Within ML-r²SCAN+U, FeRhO2(SO4) [C222] is found to have a CBM effective mass of 5.3 m_e. Ta6Mn5Co [Immm] was studied in ML-r²SCAN, where its G equals 119 GPa. Within an ML model of the study of adsorption in HSE06+D4 (starting from r²SCAN's structures), a (010)-oriented surface of Ti2TaGe6 [C222] is found to have an E_ads of CO (HSE06+D4) of -1.68 eV. Substitutional Si on the Al site in ZnAlAsSe [R3m] was studied in ML-DD-RSH-CAM (remark: further charges may be stable), where its (0/+) level relative to the valence band maximum equals 2.69 eV.